# Learned estimates of DFT results for known or invented materials (not simulated directly)

Calculations on Fm-3m Cs2PbCl6(111) on Fd-3m Ge(100) with ML-r²SCAN+rVV10 with HSE06 band edges yield a valence-band offset (Cs2PbCl6 minus Ge) of -2.40 eV.

With ML-r²SCAN+rVV10 with HSE06 band edges, we obtain for Pnma MoO3(100)/P2_12_12_1 KAs(001) a valence-band offset (MoO3 minus KAs) of -2.77 eV.

With ML-r²SCAN+rVV10 with HSE06 band edges, we obtain for Pnma ScAlO3(100)/Pnma YScO3(100) a valence-band offset (ScAlO3 minus YScO3) of -0.27 eV.

With ML-r²SCAN+rVV10 with HSE06 band edges, we obtain for Fm-3m BaF2(111)/I4_1/a SrMoO4(112) a valence-band offset (BaF2 minus SrMoO4) of -1.50 eV.

With ML-r²SCAN+rVV10 with HSE06 band edges, we obtain for F-43m BAs(111)B on P63/mmc BaAgSb(0001) a valence-band offset (BAs minus BaAgSb) of -0.56 eV.

With ML-r²SCAN+rVV10 with HSE06 band edges, we obtain for F-43m CdS(110)/Pnma SrHfO3(001) a valence-band offset (CdS minus SrHfO3) of 1.31 eV.

Calculations on P-3m1 ZrS2(0001)/I4_1/amd LuVO4(100) with ML-r²SCAN+rVV10 with HSE06 band edges yield a valence-band offset (ZrS2 minus LuVO4) of 1.77 eV.

With ML-r²SCAN+rVV10 with HSE06 band edges, we obtain for I4_1/amd ThCl4(001)/P2_1/c ZrO2(110) a valence-band offset (ThCl4 minus ZrO2) of -0.38 eV.

Calculations on P-4m2 InGaP2(100) [zincblende (110)]/Cmcm InI(111) with ML-r²SCAN+rVV10 with HSE06 band edges yield a valence-band offset (InGaP2 minus InI) of -0.21 eV.

With ML-r²SCAN+rVV10 with HSE06 band edges, we obtain for P6_3/m Si3N4(10-10)/C2/m AlNbO4(20-1) a valence-band offset (Si3N4 minus AlNbO4) of 1.07 eV.

Calculations on P2_1/c ZrO2(110)/I-42d CuGaS2(101) with ML-r²SCAN+rVV10 with HSE06 band edges yield a valence-band offset (ZrO2 minus CuGaS2) of -2.61 eV.

Calculations on Pnma BaCu2S2(100)/Pm-3m BaZrO3(110) with ML-r²SCAN+rVV10 with HSE06 band edges yield a valence-band offset (BaCu2S2 minus BaZrO3) of 2.71 eV.

With ML-r²SCAN+rVV10 with HSE06 band edges, we obtain for P4/nmm ThOSe(001) on F-43m AlP(111)B, fit 2 a valence-band offset (ThOSe minus AlP) of -0.63 eV.

Calculations on Pnma Ca2Sn(100)/F-43m TiPtSn(110) with ML-r²SCAN+rVV10 with HSE06 band edges yield a valence-band offset (Ca2Sn minus TiPtSn) of 0.28 eV.

Calculations on Cmcm Sr2Ta2O7(010)/I4_1/amd TbPO4(100) with ML-r²SCAN+rVV10 with HSE06 band edges (remark: 4f levels left out) yield a valence-band offset (Sr2Ta2O7 minus TbPO4) of 0.09 eV.

Calculations on P6_3/mmc WSe2(0001)/C2/c BiVO4(11-1) with ML-r²SCAN+rVV10 with HSE06 band edges yield a valence-band offset (WSe2 minus BiVO4) of 1.30 eV.